Estimated by a model fitted to DFT

Q: What does surrogate HSE06 hybrid DFT give for a defect pair of vanadium in an interstitial position and Li in an interstitial position in wurtzite gallium mononitride in P6_3mc (remark: shallow levels aren't counted)?
A: The (+1/0) defect level above the top of the valence band is 3.1 eV.

Q: What does ML-HSE06 hybrid DFT give for a defect pair of Fe in an interstitial position and a Hf antisite on the O site (Fe_i–Hf_O) in monoclinic hafnium(IV) oxide in P2_1/c (remark: shallow levels aren't counted)?
A: The (+2/+1) defect level above the top of the valence band is 3.62 eV.

Task: estimate the estimated HSE06 hybrid DFT result for a defect pair of interstitial O and O-site C (O_i–C_O) in alpha-quartz silicon(IV) oxide in P3_221 (remark: shallow levels aren't counted).
Answer: (0/-1) defect level above the top of the valence band 5.16 eV